Q: What does ML-r2SCAN with HSE06 band edges give for WRh₃ on AlGaN₂ (101̄0) (remark: this method failed a lab check)?
A: The Schottky barrier height for electrons is 2.17 eV.

Task: estimate the ML-r2SCAN with HSE06 band edges result for RhIn on BeTe(001) (remark: this method failed a lab check).
Answer: Schottky barrier height for electrons 1.95 eV

Q: What does ML-r2SCAN with HSE06 band edges give for ZrB₁₂ on β-Ga₂O₃ (001) (remark: this method failed a lab check)?
A: The Schottky barrier height for electrons is 0.14 eV.

Task: estimate the ML-r2SCAN with HSE06 band edges result for NiB on Cd₂SeTe (001) (remark: this method failed a lab check).
Answer: Schottky barrier height for electrons 0.06 eV

Task: estimate the ML-r2SCAN with HSE06 band edges result for ScCu₂Ga on diamond (110) (remark: this method failed a lab check).
Answer: Schottky barrier height for electrons 4.29 eV

Task: estimate the ML-r2SCAN with HSE06 band edges result for Ti₂Ga on InAlAs₂ (001) (remark: this method failed a lab check).
Answer: Schottky barrier height for electrons 0.49 eV

Task: estimate the ML-r2SCAN with HSE06 band edges result for Ti₂AlC on diamond (100) (remark: this method failed a lab check).
Answer: Schottky barrier height for electrons 3.91 eV

Q: What does ML-r2SCAN with HSE06 band edges give for Pt₂Ga₃ on Ga₂AsSb (001) (remark: this method failed a lab check)?
A: The Schottky barrier height for electrons is 0.19 eV.

Task: estimate the ML-r2SCAN with HSE06 band edges result for Ti₃Ir on ZnO (101̄0) (remark: this method failed a lab check).
Answer: Schottky barrier height for electrons -0.25 eV

Task: estimate the ML-r2SCAN with HSE06 band edges result for Ti₂Pd₃ on GaN (0001̄) (remark: this method failed a lab check).
Answer: Schottky barrier height for electrons 0.85 eV

Q: What does ML-r2SCAN with HSE06 band edges give for Ni₃Sn₄ on diamond (110) (remark: this method failed a lab check)?
A: The Schottky barrier height for electrons is 4.22 eV.

Task: estimate the ML-r2SCAN with HSE06 band edges result for PdIn on ZnO (101̄0) (remark: this method failed a lab check).
Answer: Schottky barrier height for electrons 0.10 eV

Q: What does ML-r2SCAN with HSE06 band edges give for ZrC on InAlP₂ (001) (remark: this method failed a lab check)?
A: The Schottky barrier height for electrons is 0.87 eV.

Q: What does ML-r2SCAN with HSE06 band edges give for TiPdGe on ZnTe (110) (remark: this method failed a lab check)?
A: The Schottky barrier height for electrons is 1.03 eV.

Q: What does ML-r2SCAN with HSE06 band edges give for Hf₄CuSi₄ on c-BN (001) (remark: this method failed a lab check)?
A: The Schottky barrier height for electrons is 3.12 eV.

Task: estimate the ML-r2SCAN with HSE06 band edges result for Y₂Au on AlGaN₂ (0001) (remark: this method failed a lab check).
Answer: Schottky barrier height for electrons 1.16 eV

Task: estimate the ML-r2SCAN with HSE06 band edges result for Zr₃Au on Si (111), with P segregation (remark: this method failed a lab check).
Answer: Schottky barrier height for electrons 0.33 eV

Q: What does ML-r2SCAN with HSE06 band edges give for LaPd₅ on c-BN (110) (remark: this method failed a lab check)?
A: The Schottky barrier height for electrons is 2.39 eV.

Task: estimate the ML-r2SCAN with HSE06 band edges result for CuGa₂ on diamond (100) (remark: this method failed a lab check).
Answer: Schottky barrier height for electrons 4.70 eV

Q: What does ML-r2SCAN with HSE06 band edges give for MoB on Si(110) (remark: this method failed a lab check)?
A: The Schottky barrier height for electrons is 0.50 eV.

Task: estimate the ML-r2SCAN with HSE06 band edges result for VPd₂ on ZnTe (001) (remark: this method failed a lab check).
Answer: Schottky barrier height for electrons 1.35 eV

Q: What does ML-r2SCAN with HSE06 band edges give for LaRh₂ on ZnSe (001) (remark: this method failed a lab check)?
A: The Schottky barrier height for electrons is 0.53 eV.

Task: estimate the ML-r2SCAN with HSE06 band edges result for GdSi₂ on β-Ga₂O₃ (100) (remark: this method failed a lab check; 4f levels left out).
Answer: Schottky barrier height for electrons 0.15 eV

Q: What does ML-r2SCAN with HSE06 band edges give for NbS on SiGe (110) (remark: this method failed a lab check)?
A: The Schottky barrier height for electrons is 0.52 eV.

Task: estimate the ML-r2SCAN with HSE06 band edges result for Li on β-Ga₂O₃ (001) (remark: this method failed a lab check).
Answer: Schottky barrier height for electrons -0.26 eV

Q: What does ML-r2SCAN with HSE06 band edges give for LaH₂ on AlGaN₂ (0001) (remark: this method failed a lab check)?
A: The Schottky barrier height for electrons is 0.58 eV.

Task: estimate the ML-r2SCAN with HSE06 band edges result for Pt₂Te₃ on InAlAs₂ (001) (remark: this method failed a lab check).
Answer: Schottky barrier height for electrons 0.81 eV

Q: What does ML-r2SCAN with HSE06 band edges give for W on Ge(001) (remark: this method failed a lab check)?
A: The Schottky barrier height for electrons is 0.60 eV.

Q: What does ML-r2SCAN with HSE06 band edges give for ScPd₂Ga on 4H-SiC (0001̄) (remark: this method failed a lab check)?
A: The Schottky barrier height for electrons is 1.49 eV.

Q: What does ML-r2SCAN with HSE06 band edges give for CoIn₂ on GaN (0001̄) (remark: this method failed a lab check)?
A: The Schottky barrier height for electrons is 1.76 eV.

Q: What does ML-r2SCAN with HSE06 band edges give for RhBi on Si (100) (remark: this method failed a lab check)?
A: The Schottky barrier height for electrons is 0.61 eV.

Task: estimate the ML-r2SCAN with HSE06 band edges result for PdGa5 on Si(001) (remark: this method failed a lab check).
Answer: Schottky barrier height for electrons 0.63 eV